Approximate values: calculated results with some random noise added.

Approximate HSE06+SOC predicts the bulk-to-site segregation energy for the Ge-site As impurity in the a-Ti$_{0.50}$(Si,Ge)0.50 contact layer on Si$_{0.5}$Ge$_{0.5}$ (sample 6, site 6, coordination shell: 5 Ti, 2 Si) to be about -1.29 eV.
Turning to the F-Ga pair (FO–GaIn) in c-In$_{2}$O$_{3}$, the approximate HSE06 hybrid DFT pair binding energy for neutral pair from neutral constituents (> 0 is attractive) amounts to 0.2 eV.
The pair binding energy for $\mathrm{Mn_{Ga}}$′ + $\mathrm{O_{N}}^{•}$ ⇌ ($\mathrm{Mn_{Ga}}$-$\mathrm{O_{N}}$)$^{×}$ (> 0 is attractive) that approximate r2SCAN meta-GGA assigns to the Mn-O pair (MnGa–ON) in wurtzite GaN is about 0.2 eV.
This section concerns Si on La's site next to Y on La's site in hexagonal La2O3 (P-3m1) (remark: Si_La–Y_La(-1) has rearranged away from the named sites; the host may rearrange around Si_La–Y_La(-1)), whose transition level ε(1−/1+) measured from the VBM in approximate PBE0 is about 4.53 eV.
The transition level ε(1−/0) measured down from the CBM for a Li substitutional on Mg (LiMg) in magnesium oxide MgO (Fm-3m, no. 225), according to approximate HSE06 hybrid DFT, is about 6.3 eV.
Here the three-dimensional migration energy for Ni hopping between interstitial positions in zinc-blende InP (q = 0) is given by approximate HSE06 hybrid DFT as about 0.99 eV.
As for a film of cubic CdS(110) on tetragonal AgLaOS(102), the CBO (CdS − AgLaOS) with approximate r2SCAN+rVV10 with HSE06 band edges comes out at -0.31 eV.
Method: approximate r2SCAN meta-GGA; property: average segregation energy per defect; structure: a Σ = 7 (123) CSL boundary in molybdenum (cell multiplied by 2) with S inserted at interstitial position 1 and O in place of the tightly packed Mo atom; value: -2.5 eV.
The entry for $\mathrm{V_{Ni}}$-mediated $\mathrm{Zn_{Ni}}$ diffusion in fcc Ni records the approximate r2SCAN meta-GGA solute-vacancy binding energy (positive = attractive) as about 0.14 eV.
The approximate r2SCAN meta-GGA data give the work per unit area to separate the interface without relaxation for the HfSiO$_{4}$–largely disordered La$_{3}$Mo interface, with 2 interfacial O atoms per nm² (remark: a learned potential made the glass) as 2.7 J/m2.
With the approximate HSE06 hybrid DFT functional, the pair binding energy for neutral pair from neutral constituents (> 0 is attractive) for the F-In pair (FO–InSn) in alpha-SnO works out to about 0.8 eV.
At the approximate HSE06 hybrid DFT level, the transition level ε(5+/7+) measured down from the CBM for the S-Si pair (SO–SiGa) in beta-Ga$_{2}$O$_{3}$ (C2/m, no. 12) (remark: S_O–Si_Ga(+7) may not be converged; S_O–Si_Ga(+5) has rearranged away from the named sites; S_O–Si_Ga(+5) may not be converged; the host may rearrange around S_O–Si_Ga(+5); the host may rearrange around S_O–Si_Ga(+7)) is 3.8 eV.
Question: For interfacial Mg occupying Al or Ga lattice sites in the AlAs/GaAs(001) heterostructure (2D concentration of 1.56×10¹⁴ atoms per cm²), what is the partition energy in AlAs relative to GaAs in approximate HSE06 hybrid DFT? Answer: 0.11 eV.
For cubic TbHg(110)/fluorite CaF$_{2}$(110) (remark: this method failed a lab check: a barrier's change between two metals on one substrate; 4f levels left out), we find the approximate r2SCAN+rVV10 with HSE06 band edges n-SBH to be about 1.4 eV.
The approximate HSE06+SOC result for the change in n-type Schottky barrier height of sample 21 of the a-Ti$_{0.50}$(Si,Ge)0.50/Si$_{0.5}$Ge$_{0.5}$ contact stack with Sb-for-Si substitution at film site 5 (next to 7 Ti and 1 Ge) is 0.1 eV.
